Predictions of a model fitted to DFT for materials that may not exist.

## Na₂MgHfO₄ (P2/m, no. 10)
ML-HSE06 results
predicted lowest direct bandgap: 5.74 eV

## B₁₂H₂₁FO₂ (P1̄, no. 2)
ML-r2SCAN+rVV10 shifted to the HSE06 gap results
νd: 42.1